These notes report only estimates from a machine-learned model of what the named methods would give, not calculations or measurements. Some random noise has been added.

With estimated HSE06, the pair binding energy (positive means attraction) for neutral defects for the S_i–Zr_Si pair in silicon is 2.6 eV.
Question: For the sodium–tantalum complex (Na_i–Ta_Ge) in zinc-blende SiGe (F-43m, No. 216, modeled as an ordered alloy), what is the complex binding energy (isolated defects minus complex) for neutral defects in estimated HSE06? Answer: 0.34 eV.
Estimated HSE06 puts the binding energy (positive if they attract) (between neutral defects) for Bi replacing Ge neighboring Bi replacing Ge in zincblende Si₀.₅Ge₀.₅ (ordered mixed crystal) at about 0.7 eV.
Question: For Fe on Si's site next to Ni on Si's site in zinc-blende SiGe (F-43m, an ordered alloy), what is the pair binding energy for neutral defects (> 0 is attractive) in estimated HSE06? Answer: 0.8 eV.
This section concerns the complex formed when one fluorine atom in an interstitial position joins the Se3V cluster in α-germanium, whose interstitial detachment energy (cost of moving the added interstitial far from the cluster, all species neutral) in estimated HSE06 is 2.2 eV.
Note on interstitial Cr next to interstitial Ta in diamond cubic Si (Fd-3m): binding energy Eb for neutral pair from neutral constituents (energy released on pairing) with estimated HSE06 is 0.78 eV.
Q: What is the estimated HSE06 complex binding energy for neutral pair from neutral constituents (positive means attraction) for a defect pair of a substitutional Mn atom and a substitutional P atom in diamond-cubic Ge? A: 2.1 eV.
Density functional theory with estimated HSE06 puts the neutral-interstitial binding energy for the Ta_i defect bound to the Ga4V complex in α-Ge at 2.5 eV.
Property: capture energy (drop in energy on adding one neutral interstitial to the neutral cluster); system: the Pt_i defect bound to the vacancy-dopant cluster Be4V in elemental silicon-I; estimated HSE06 value: 2.84 eV.
At the estimated HSE06 level, the binding energy (positive if they attract) (between neutral defects) for substitutional Fe adjacent to interstitial Co in diamond-cubic Ge (Fd$\bar{3}$m, cubic) is about 1.5 eV.
